Estimated by a model fitted to DFT

Within ML-estimated r²SCAN+rVV10, a L12 VRh3(100)/cubic SrN2O6(110) junction (remark: this method failed a lab check: work of separation) is found to have a work of separation of 1.62 J/m^2.

a TaN(10-10) (P-6m2)/tetragonal Nb5Si3(100) junction was studied in ML-estimated r²SCAN+rVV10, where its work of separation equals 2.57 J/m^2.

Within ML-estimated r²SCAN+rVV10, Os(0001) on Nb2O5(100) (B-type pentoxide structure) (remark: this method failed a lab check: a work of adhesion's change between two substrates) is found to have a work of separation of 1.54 J/m^2.

Within ML-estimated r²SCAN+rVV10, an orthorhombic GaO2H(100)/TiSi2-type RuAl2(111) junction is found to have a work of separation of 1.33 J/m^2.

an α-GaGeTe(0001)/tetragonal LaOF(101) junction was studied in ML-estimated r²SCAN+rVV10, where its work of separation equals 0.38 J/m^2.

Within ML-estimated r²SCAN+rVV10, Ir(001) in contact with FeSi-structured CoSi(001) (remark: this method has passed no lab check, and failed one on pairs that react) is found to have a work of separation of 4.66 J/m^2.

Within ML-estimated r²SCAN+rVV10, an orthorhombic V2C(110)/tetragonal Sn(110) junction is found to have a work of separation of 3.74 J/m^2.

Within ML-estimated r²SCAN+rVV10, an orthorhombic SrSi6N8(010)/hexagonal MnTe(10-12) junction is found to have a work of separation of 1.17 J/m^2.

Within ML-estimated r²SCAN+rVV10, Pb(111) in contact with Al-terminated 312 MAX-structured Ti3AlC2(0001) (remark: this method has passed no lab check, and failed one on pairs that react) is found to have a work of separation of 1.32 J/m^2.

a cubic ZrN(100)/tetragonal WSi2(110) junction was studied in ML-estimated r²SCAN+rVV10, where its work of separation equals 2.51 J/m^2.

a cubic ScNiBi(110)/cubic InAs(110) junction was studied in ML-estimated r²SCAN+rVV10, where its work of separation equals 1.85 J/m^2.

a bcc Cs(110)/tetragonal W5Si3(101) junction was studied in ML-estimated r²SCAN+rVV10, where its work of separation equals 0.98 J/m^2.

a tetragonal ZrS(001)/cubic HfB12(100) junction was studied in ML-estimated r²SCAN+rVV10, where its work of separation equals 2.22 J/m^2.

a hexagonal LaGa2(10-12)/cubic ZrRu(100) junction was studied in ML-estimated r²SCAN+rVV10, where its work of separation equals 3.57 J/m^2.

Within ML-estimated r²SCAN+rVV10, a monoclinic NbAs2(20-1)/L21 Co2FeAl(111) junction is found to have a work of separation of 3.09 J/m^2.

Within ML-estimated r²SCAN+rVV10, an orthorhombic YGe(010)/L21 Co2MnGe(110) junction is found to have a work of separation of 2.87 J/m^2.

a Pu2C3-type Y2C3(100)/rhombohedral SrCN2(01-12) junction was studied in ML-estimated r²SCAN+rVV10 (remark: this method failed a lab check: work of separation), where its work of separation equals 0.95 J/m^2.

I41/amd In2S3(001) on Pna21 MgGeN2(010) was studied in ML-estimated r²SCAN+rVV10, where its work of separation equals 1.34 J/m^2.

Pnma Pt2Ge3(100) on Fm-3m Rb2PbCl6(111) was studied in ML-estimated r²SCAN+rVV10 (remark: this method failed a lab check: work of separation), where its work of separation equals 1.68 J/m^2.

a cubic AlAs(100)/orthorhombic ZnSb(100) junction was studied in ML-estimated r²SCAN+rVV10, where its work of separation equals 1.58 J/m^2.

Within ML-estimated r²SCAN+rVV10, a cubic ZrB12(100)/fcc Rh(100) junction is found to have a work of separation of 5.45 J/m^2.

Within ML-estimated r²SCAN+rVV10, a cubic YSb(100)/tetragonal Cs2HgO2(001) junction (remark: this method failed a lab check: work of separation) is found to have a work of separation of 0.29 J/m^2.

Within ML-estimated r²SCAN+rVV10, a monoclinic TaSe3(001)/cubic ZrIr3(110) junction is found to have a work of separation of 2.43 J/m^2.

a rhombohedral NiS(02-21)/CsCl-type SmRh(110) junction was studied in ML-estimated r²SCAN+rVV10, where its work of separation equals 2.61 J/m^2.